Estimated by a model fitted to DFT

{"compound": "BAs", "space_group": "F-43m", "system": "vacancy-mediated Hf_B (V_B partner) in charge state -2, zinc-blende", "method": "surrogate r2SCAN", "long-range migration barrier [eV]": 3.57}
{"compound": "3C-SiC", "system": "substitutional Fe on the C sublattice diffusing with a C vacancy in the +2 charge state", "method": "ML-predicted r2SCAN", "migration barrier [eV]": 6.31}
{"compound": "CaF2", "space_group": "Fm-3m", "system": "interstitial Sb diffusion, fluorite-type, charge +3", "method": "surrogate r2SCAN", "migration barrier [eV]": 1.91}
{"compound": "Al2O3", "space_group": "C2/m", "system": "W_int [+3], θ-phase", "method": "ML-r2SCAN", "long-range migration barrier [eV]": 1.62}
{"compound": "Ga2O3", "space_group": "C2/m", "system": "Nb migration by the vacancy mechanism, β-phase, on Ga's site, paired with a vacancy of Ga, charge -2", "method": "ML-estimated HSE06", "migration enthalpy [eV]": 2.5}
{"compound": "InP", "system": "+2 state of the W interstitial, zinc-blende", "method": "ML-estimated r2SCAN", "migration energy [eV]": 1.31}
{"compound": "Si2N2O", "system": "+1 state of Nb in interstitial configuration, orthorhombic", "method": "surrogate r2SCAN", "migration enthalpy [eV]": 0.69}
{"compound": "rutile SnO2", "system": "+3 state of interstitial Bi atoms", "method": "ML-predicted r2SCAN", "rate-limiting migration barrier [eV]": 1.54}